Surrogate-model predictions (not first-principles results)

Within ML-r2SCAN+rVV10, amorphous Ta₀.₉₁Bi₀.₀₉O₂.₄₁ (remark: a learned potential made the glass) is found to have a mass density of 7.7 g/cc. amorphous silicon titanium boron oxynitride (Ti/(Si+Ti+B) = 0.1, B/(Si+Ti+B) = 0.09, N/(N+O) = 0.71) was studied in ML-r2SCAN+rVV10 (remark: a learned potential made the glass), where its mass density equals 2.9 g/cc. Within ML-r2SCAN+rVV10, amorphous Si₀.₈₁B₀.₁₂P₀.₀₇O₁.₉₇ (remark: a learned potential made the glass) is found to have a mass density of 2.2 g/cc. amorphous Ta49Hf39Al12 oxide was studied in ML-r2SCAN+rVV10 (remark: a learned potential made the glass), where its mass density equals 8.0 g/cc.